# A fitted model's guesses for real and hypothetical materials (not calculations)

## GaAu5Bi [P4/mmm]
ML-DFT (r2SCAN) results
remark: probably metallic, and in good metals electrons carry most of the heat
minimum lattice thermal conductivity: 0.37 W/(m K)

## hexagonal Ca₂FeAl₃ [P6₃/mmc]
ML-DFT (r2SCAN) results
remark: probably metallic, and in good metals electrons carry most of the heat
minimum lattice thermal conductivity: 1.1 W/(m K)

## rhombohedral La₃MgGa₈ [R3m]
ML-DFT (r2SCAN) results
remark: probably metallic, and in good metals electrons carry most of the heat
minimum lattice thermal conductivity: 0.58 W/(m K)

## orthorhombic MnHfTeO₆ [Amm2]
ML-r²SCAN+U results
minimum lattice thermal conductivity: 1.3 W/(m K)

## monoclinic La₆MnP₂Te₃ [C2/m]
ML-r²SCAN+rVV10 results
remark: probably metallic, and in good metals electrons carry most of the heat
minimum lattice thermal conductivity: 0.50 W/(m K)

## orthorhombic Zr₂PtAl₃ [Cmmm]
ML-DFT (r2SCAN) results
remark: probably metallic, and in good metals electrons carry most of the heat
minimum lattice thermal conductivity: 1.0 W/(m K)

## tetragonal K₃Cu₃Se₂S₄ [P4/mmm]
ML-DFT (r2SCAN) results
minimum lattice thermal conductivity: 0.51 W/(m K)

## hexagonal BaRh₃In₂ [P6/mmm]
ML-DFT (r2SCAN) results
remark: probably metallic, and in good metals electrons carry most of the heat
minimum lattice thermal conductivity: 0.68 W/(m K)

## La4BeRu [F-43m]
ML-DFT (r2SCAN) results
remark: probably metallic, and in good metals electrons carry most of the heat
minimum lattice thermal conductivity: 0.35 W/(m K)

## cubic HfCoIrCu [F4̄3m]
ML-DFT (r2SCAN) results
remark: probably metallic, and in good metals electrons carry most of the heat
minimum lattice thermal conductivity: 0.82 W/(m K)

## tetragonal V₉CdAgSn₂Se₁₈ [I4̄2m]
ML-DFT (r2SCAN) results
remark: probably metallic, and in good metals electrons carry most of the heat
minimum lattice thermal conductivity: 0.57 W/(m K)

## orthorhombic RhNiGa₆ [Pmm2]
ML-DFT (r2SCAN) results
remark: probably metallic, and in good metals electrons carry most of the heat
minimum lattice thermal conductivity: 0.9 W/(m K)

## triclinic Bi₃AuO₆ [P1̄]
ML-DFT (r2SCAN) results
minimum lattice thermal conductivity: 0.60 W/(m K)

## tetragonal MnFeInS₄ [P4₁22]
ML-DFT (r2SCAN) results
minimum lattice thermal conductivity: 0.78 W/(m K)

## monoclinic MgAgGePd₄Pt [Cm]
ML-DFT (r2SCAN) results
remark: probably metallic, and in good metals electrons carry most of the heat
minimum lattice thermal conductivity: 0.75 W/(m K)

## Li2Ti10Fe3Se8O12 [P4mm]
ML-DFT (r2SCAN) results
remark: probably metallic, and in good metals electrons carry most of the heat
minimum lattice thermal conductivity: 1.1 W/(m K)

## triclinic C₂H₂₀CaLi₂N₆O₂₂P₆ [P1̄]
ML-r²SCAN+rVV10 results
minimum lattice thermal conductivity: 1.3 W/(m K)

## triclinic BaCa₇Mg₄As₈ [P1̄]
ML-r²SCAN+rVV10 results
minimum lattice thermal conductivity: 0.68 W/(m K)

## tetragonal Ca₂Y₃Zn₃InGa₃ [P4mm]
ML-DFT (r2SCAN) results
remark: probably metallic, and in good metals electrons carry most of the heat
minimum lattice thermal conductivity: 0.69 W/(m K)

## trigonal KSrAu₃(CN)₆ [P312]
ML-DFT (r2SCAN) results
minimum lattice thermal conductivity: 0.43 W/(m K)

## rhombohedral Sr₁₂Al₁₃Si₁₅B₉ [R3̄m]
ML-DFT (r2SCAN) results
remark: probably metallic, and in good metals electrons carry most of the heat
minimum lattice thermal conductivity: 1.1 W/(m K)

## monoclinic KBi [P2₁/c]
ML-r²SCAN+rVV10 results
minimum lattice thermal conductivity: 0.23 W/(m K)

## tetragonal Bi₃Se₂S₂ [I4₁md]
ML-DFT (r2SCAN) results
remark: probably metallic, and in good metals electrons carry most of the heat
minimum lattice thermal conductivity: 0.33 W/(m K)

## Mo2CrIr5 [Amm2]
ML-DFT (r2SCAN) results
remark: probably metallic, and in good metals electrons carry most of the heat
minimum lattice thermal conductivity: 1.2 W/(m K)

## orthorhombic CuMg₁₄SrO₁₆ [Pmmm]
ML-DFT (r2SCAN) results
minimum lattice thermal conductivity: 2.3 W/(m K)

## monoclinic InC₄S₈ [C2/m]
ML-DFT (r2SCAN) results
minimum lattice thermal conductivity: 0.58 W/(m K)

## monoclinic Ca₅Ag₄ [P2₁/c]
ML-DFT (r2SCAN) results
remark: probably metallic, and in good metals electrons carry most of the heat
minimum lattice thermal conductivity: 0.43 W/(m K)

## UAgS2 [I4/mmm]
ML-r²SCAN+rVV10 results
remark: probably metallic, and in good metals electrons carry most of the heat
minimum lattice thermal conductivity: 0.55 W/(m K)

## Y4AsSbTe2 [P2/m]
ML-r²SCAN+rVV10 results
remark: probably metallic, and in good metals electrons carry most of the heat
minimum lattice thermal conductivity: 0.60 W/(m K)

## Lu2Ge2O7 [P21/c]
ML-DFT (r2SCAN) results
minimum lattice thermal conductivity: 1.1 W/(m K)

## orthorhombic MgTi₇PN₃ [Pmmm]
ML-DFT (r2SCAN) results
remark: probably metallic, and in good metals electrons carry most of the heat
minimum lattice thermal conductivity: 1.7 W/(m K)

## tetragonal PdCuAl₂ [P4/mmm]
ML-DFT (r2SCAN) results
remark: probably metallic, and in good metals electrons carry most of the heat
minimum lattice thermal conductivity: 1.1 W/(m K)